Rough figures, taken from calculations and perturbed at random

Formula, Symmetry, Case, Method, Result
β-Si3N4, -, complex of a single N vacancy and the Mg_Si substitutional defect at nearest-neighbour separation, approximate HSE06, fixed-charge binding energy (q = -3) 0.05 eV
In2O3, Ia-3, "interstitial Al [+3], bixbyite", approximate r2SCAN, migration barrier (in all three dimensions) 1.6 eV